Machine-learning estimates, not calculations

Within ML-r2SCAN, the +3 state of the As_O-V_O pair in Al2O3 in R-3c (corundum) is found to have a long-range migration barrier of 2.6 eV. Within ML-predicted HSE06, Ca substituting for Si immediately neighbouring P occupying one C site in 4H-SiC in P63mc is found to have a defect-pair binding energy for Ca_Si(-1) + P_C(+1) → Ca_Si–P_C(0) of 0.69 eV.